Calculated results with some random noise added

| compound | space group | system | functional | remark | result |
|---|---|---|---|---|---|
| zincblende CdTe | F-43m, #216 | Cl_{Te}-In_{Cd} pair | approximate HSE | - | binding energy (positive if they attract) (Cl_Te(+1) + In_Cd(+1) → Cl_Te–In_Cd(+2)) -0.4 eV |
| diamond cubic Si | Fd-3m, #227 | C_{i}-C_{i} pair | approximate HSE | - | binding energy (positive if they attract) (C_i(-1) + C_i(0) → C_i–C_i(-1)) 3.19 eV |
| monoclinic ZrO2 | P21/c | Ge on Zr's site next to interstitial F | approximate HSE | Ge_Zr–F_i can rearrange into a lower defect; F_i can rearrange into a lower defect | binding energy (positive if they attract) (Ge_Zr(0) + F_i(-1) → Ge_Zr–F_i(-1)) 0.28 eV |
| wurtzite GaN | P63mc | Fe on Ga's site next to interstitial H | approximate HSE | - | binding energy (positive if they attract) (Fermi level at mid-gap) 0.28 eV |
| zinc-blende AlAs | F-43m | Be on Al's site next to a vacancy of Al | approximate HSE | Be_Al–v_Al can rearrange into a lower defect; v_Al can rearrange into a lower defect | binding energy (positive if they attract) (Be_Al(-1) + v_Al(-2) → Be_Al–v_Al(-3)) -0.43 eV |
| 4H-SiC | P63mc, #186 | complex formed by a Ge dopant on a Si site and a vanadium dopant on a Si site | approximate HSE | - | binding energy (positive if they attract) (Ge_Si(0) + vanadium_Si(+1) → Ge_Si–vanadium_Si(+1)) 0.13 eV |
| HfO2 | Pca21 | Ti on Hf's site next to interstitial O | approximate HSE | - | binding energy (positive if they attract) (between neutral defects) 0.92 eV |
| zinc-blende ZnS | F-43m | Al on Zn's site next to Na on Zn's site | approximate HSE | - | binding energy (positive if they attract) (Al_Zn(+1) + Na_Zn(-1) → Al_Zn–Na_Zn(0)) 0.89 eV |
| HfZrO4 | Pc, #7 | Al_{Zr}-La_{Hf} pair, long-range-ordered alloy | approximate HSE | - | binding energy (positive if they attract) (Al_Zr(-1) + La_Hf(-1) → Al_Zr–La_Hf(-2)) 0.5 eV |
| hafnon (HfSiO4) | - | Ti_{Hf}-v_{Hf} pair | approximate HSE | Ti_Hf–v_Hf(-4) may not be converged; v_Hf(-4) may not be converged | binding energy (positive if they attract) (Ti_Hf(0) + v_Hf(-4) → Ti_Hf–v_Hf(-4)) 0.49 eV |
| cubic Sc2O3 | - | Zr_{Sc}-v_{O} pair | approximate HSE | - | binding energy (positive if they attract) (Zr_Sc(+1) + v_O(+2) → Zr_Sc–v_O(+3)) -0.75 eV |
| diamond-cubic Ge | - | C_{Ge}-F_{i} pair | approximate HSE | - | binding energy (positive if they attract) (Fermi level at mid-gap) 0.13 eV |
| CaF2 | Fm-3m, #225 | Y_{Ca}-v_{Ca} pair | approximate HSE | the host may rearrange around Y_Ca(-1) | binding energy (positive if they attract) (Fermi level at the conduction band's bottom) -0.07 eV |
| bixbyite In2O3 | Ia-3 | Al on In's site next to Zn on In's site | approximate HSE | the host may rearrange around Al_In–Zn_In(+1); the host may rearrange around Zn_In(+1) | binding energy (positive if they attract) (Al_In(0) + Zn_In(+1) → Al_In–Zn_In(+1)) 0.16 eV |
| hexagonal La2O3 | P-3m1, #164 | Al_{La}-Zr_{La} pair | approximate HSE | - | binding energy (positive if they attract) (Al_La(0) + Zr_La(-1) → Al_La–Zr_La(-1)) 0.93 eV |
| zinc-blende InP | F-43m | Cd on In's site next to N on P's site | approximate HSE | - | binding energy (positive if they attract) (Cd_In(-1) + N_P(0) → Cd_In–N_P(-1)) 0.02 eV |
| alpha-quartz GeO2 | - | Al_{Ge}-Hf_{Ge} pair | approximate HSE | - | binding energy (positive if they attract) (Al_Ge(-1) + Hf_Ge(0) → Al_Ge–Hf_Ge(-1)) -0.42 eV |
| cubic GaAs | - | S_{As}-H_{i} pair | approximate HSE | - | binding energy (positive if they attract) (between neutral defects) 2.06 eV |
| diamond (C) | - | S_{C}-S_{C} pair | approximate HSE | - | binding energy (positive if they attract) (between neutral defects) 1.4 eV |
| wurtzite AlN | P63mc | C on N's site next to interstitial H | approximate HSE | - | binding energy (positive if they attract) (C_N(-1) + H_i(-1) → C_N–H_i(-2)) -0.44 eV |
| zincite (ZnO) | - | N_{O}-N_{O} pair | approximate HSE | - | binding energy (positive if they attract) (N_O(-1) + N_O(0) → N_O–N_O(-1)) 0.25 eV |
| anatase TiO2 | I41/amd | vacancy of O next to a vacancy of Ti | approximate HSE | the host may rearrange around v_O–v_Ti(+1); the host may rearrange around v_Ti(-1) | binding energy (positive if they attract) (v_O(+2) + v_Ti(-1) → v_O–v_Ti(+1)) 1.15 eV |
| alpha-Al2O3 | R-3c | C on Al's site next to Zn on Al's site | approximate HSE | - | binding energy (positive if they attract) (C_Al(+2) + Zn_Al(0) → C_Al–Zn_Al(+2)) 0.75 eV |
| cubic Y2O3 | - | N_{O}-N_{O} pair | approximate HSE | - | binding energy (positive if they attract) (N_O(+1) + N_O(+2) → N_O–N_O(+3)) 4.16 eV |
| tetragonal SrTiO3 | I4/mcm, #140 | Mg_{Ti}-H_{i} pair | approximate HSE | sensitive to the host's soft mode; the perfect host can distort, which the reference lacks; the host may rearrange around Mg_Ti–H_i(+1); the host may rearrange around Mg_Ti(0) | binding energy (positive if they attract) (Mg_Ti(0) + H_i(+1) → Mg_Ti–H_i(+1)) 0.64 eV |
| tungstenite (WS2) | P63/mmc, #194 | N_{S}-N_{S} pair | approximate HSE | N_S–N_S(-1) has its parts in two layers | binding energy (positive if they attract) (N_S(-1) + N_S(0) → N_S–N_S(-1)) 0.27 eV |
| α-quartz SiO2 | - | F_{O}-Mg_{Si} pair | approximate HSE | - | binding energy (positive if they attract) (Fermi level at the conduction band's bottom) -1.15 eV |
| tetragonal rutile SnO2 | - | Nb_{Sn}-Zn_{Sn} pair | approximate HSE | - | binding energy (positive if they attract) (Nb_Sn(+1) + Zn_Sn(-2) → Nb_Sn–Zn_Sn(-1)) 1.74 eV |
| beta-Si3N4 | P63/m, #176 | Al_{Si}-Si_{N} pair | approximate HSE | - | binding energy (positive if they attract) (Al_Si(-1) + Si_N(+1) → Al_Si–Si_N(0)) -0.38 eV |
| InGaZnO4 | P2/m, #10 | N_{O}-v_{Zn} pair, long-range-ordered alloy | approximate HSE | the host may rearrange around N_O–v_Zn(+1); N_O–v_Zn can rearrange into a lower defect; the host may rearrange around v_Zn(+1); a lower state of v_Zn(+1) may be missing | binding energy (positive if they attract) (N_O(0) + v_Zn(+1) → N_O–v_Zn(+1)) 2.99 eV |
| rhombohedral perovskite LaAlO3 | - | H_{i}-H_{i} pair | approximate HSE | - | binding energy (positive if they attract) (Fermi level at mid-gap) 0.25 eV |
| alpha-SnO | P4/nmm, #129 | Ga_{Sn}-v_{O} pair | approximate HSE | - | binding energy (positive if they attract) (between neutral defects) 0.06 eV |